# Estimates from a network trained on simulations for known or invented materials (not calculations)

Q: What does ML-DFT (r2SCAN) give for CsSc4O2N3 (R-3m)?
A: The isotope-pure κph at T = 300 K, averaged over directions (BTE, r2SCAN) is 10.0 W m⁻¹ K⁻¹.